{"compound": "FeSnCu", "space_group": "Pmmm", "method": "ML-HSE06", "predicted VBM–CBM gap [eV]": 0.00}
{"compound": "glassy B24.3Hf6.4Si6.8Mg2.4O50.6N9.6", "method": "ML-r2SCAN with HSE06's shift", "remark": "a learned potential made the glass; this method failed a lab check", "predicted optical gap E_opt from Tauc extrapolation [eV]": 5.24}
{"compound": "CuNaTe2", "space_group": "P4/nmm", "method": "ML-r2SCAN", "intrinsic resistivity at 300 K [micro-ohm cm]": 39.3}
{"compound": "Ge3O4", "space_group": "P42/mbc", "system": "interstitial H, in the growth that favours it most", "method": "ML-r2SCAN with HSE06 band edges", "remark": "further charges may be stable", "defect formation enthalpy with the Fermi energy at midgap [eV]": 1.62}
{"compound": "GeIn2K27Sb18V24 (001) surface", "space_group": "Cm", "method": "ML-r2SCAN", "H adsorption energy (r2SCAN) [eV]": -0.30}
{"compound": "Ag2GeHgS4", "space_group": "P2_1/m", "method": "ML-HSE06, on the structure from r2SCANh", "ε∞ (HSE06)": 6.45}
{"compound": "HfNb4Sb4 (110) surface", "space_group": "I4/m", "method": "ML-r2SCAN", "work function Φ [eV]": 4.21}
{"compound": "ML GaSe contacted by NiTe2", "method": "ML-r2SCAN+rVV10", "work per unit area to rigidly separate the interface [J m⁻²]": 0.26}
{"compound": "As in hcp Co at 500 K", "method": "ML-r2SCAN", "grain boundary segregation free energy [eV]": -0.51}
{"compound": "rhombohedral YOF(0001)/cubic LaCd(110), fit 3", "method": "ML-r2SCAN+rVV10", "remark": "this method failed a lab check", "work per unit area to separate the interface into two free surfaces [J m⁻²]": 0.81}
{"compound": "Mg2Ti3C2Bi3", "space_group": "R3m", "method": "ML-r2SCAN", "enthalpy of formation [eV per atom]": -0.46}
{"compound": "TiN/InAlP2(001) Schottky junction", "method": "ML-r2SCAN", "interface energy E_int [J m⁻²]": 1.54}
{"compound": "cubic ZnGa2O4(110)/rhombohedral Ba3Nb2O8(0001) interface", "method": "ML-r2SCAN+rVV10 with HSE06 band edges", "barrier height for holes going from ZnGa2O4 to Ba3Nb2O8 [eV]": -1.06}
{"compound": "a-HfZrO4/Ge interface", "method": "ML-r2SCAN with hybrid band edges", "remark": "a learned potential made the glass; this method failed a lab check", "ΔEc (HfZrO4 relative to Ge) [eV]": 2.37}
{"compound": "Ge4La2V3", "space_group": "P2_1/c", "method": "ML-r2SCAN", "predicted VBM–CBM gap [eV]": 0.00}
{"compound": "Ti2Pd3/Ga2AsSb(110) Schottky junction", "method": "ML-r2SCAN with HSE06 band edges", "remark": "this method failed a lab check", "Schottky barrier Φn [eV]": 0.09}